Estimated by a model fitted to DFT

zinc-blende AlAs in F-43m, Be on Al's site next to In on Al's site
functional: ML-estimated HSE06
reaction energy gain for Be_Al(-1) + In_Al(0) → Be_Al–In_Al(-1): 0.05 eV

WC-type TaN, vacancy-mediated Sb_Ta (V_Ta partner)
functional: ML-predicted r2SCAN
activation energy for migration: 3.53 eV

zinc-blende CdTe, P_Te-F_i complex
functional: surrogate HSE06
remark: shallow levels aren't counted
transition level above valence band (0/-2): 0.74 eV

zinc-blende GaAs in F-43m, N-on-As substitution directly beside Cd occupying one Ga site
functional: ML-HSE06
Fermi-level-dependent binding energy at mid-gap: 0.49 eV

4H-SiC in P63mc, aluminum replacing a silicon atom next to a Pd_C substitution
functional: ML-predicted HSE06
binding energy (Fermi level at the valence band's top): 1.91 eV

θ-Al2O3 in C2/m, complex of a Te_O substitution and an extra, interstitial Cr atom
functional: ML-HSE06
neutral complex dissociation energy: 0.63 eV

wurtzite AlN, silver at an aluminum site paired with substitutional carbon on the nitrogen sublattice
functional: ML-predicted HSE06
remark: shallow levels aren't counted
transition level above valence band (+5/+4): 0.14 eV

wurtzite GaN, Ag in place of one Ga atom next to a Fe_Ga substitution
functional: ML-predicted HSE06
remark: shallow levels aren't counted
energy of the -1/-2 transition above the valence band top: 1.8 eV

monoclinic HfO2, fluorine on the oxygen site next to a Be_i interstitial
functional: estimated HSE06
remark: shallow levels aren't counted
transition level above valence band (-1/-3): 5.61 eV

β-Ga2O3, Li on Ga's site next to Nb on Ga's site
functional: ML-estimated HSE06
binding energy (positive if they attract) (Li_Ga(-2) + Nb_Ga(+1) → Li_Ga–Nb_Ga(-1)): 1.14 eV

α-quartz SiO2, Sn_Si-V_O complex
functional: ML-HSE06
E_B (neutral): 1.89 eV

h-BN in P63/mmc, B in place of one N atom paired with a F interstitial
functional: estimated HSE06
charge-conserving binding energy for B_N(-2) + F_i(-1) → B_N–F_i(-3): -0.66 eV

diamond cubic Si in Fd-3m, B occupying one Si site and the Be interstitial on neighbouring sites
functional: estimated HSE06
fixed-charge binding energy (q = +1): 1.04 eV

HfZrO4 in Pc, Be on Zr's site next to interstitial Cr, an ordered alloy
functional: estimated HSE06
remark: shallow levels aren't counted
transition level above valence band (+1/0): 2.83 eV

zinc-blende SiGe, nearest-neighbor pair of a carbon interstitial and silver at a germanium site, an ordered alloy
functional: estimated HSE06
binding energy for E_F pinned at mid-gap: 1.2 eV

HfSiO4 in I41/amd, P_O–V_O complex in the -1 charge state, zircon-type
functional: ML-estimated r2SCAN
migration barrier: 3.94 eV

C in Fd-3m, Sb atom at an interstitial site in the -1 charge state, diamond-cubic
functional: ML-r2SCAN
migration barrier: 5.88 eV

rock-salt MgO, nearest-neighbour pair of the Fe interstitial and the Li-on-Mg substitution
functional: ML-estimated HSE06
binding energy (positive if they attract) (Li_Mg(-1) + Fe_i(+2) → Li_Mg–Fe_i(+1)): 1.45 eV

alpha-SnO in P4/nmm, Ti_Sn-V_Sn complex
functional: ML-HSE06
defect-pair binding energy for Ti_Sn(0) + v_Sn(-2) + h⁺ → Ti_Sn–v_Sn(-1): 0.21 eV

bixbyite In2O3, hafnium on the indium site paired with a nickel interstitial
functional: ML-predicted HSE06
Fermi-level-dependent binding energy at the conduction band's bottom: 0.03 eV